C$_{11}$H$_{16}$Cl$_{2}$N$_{2}$OCo [C2] was studied in ML-r2SCAN + spin-orbit coupling, where its spin splitting of the valence band equals 0.4 meV.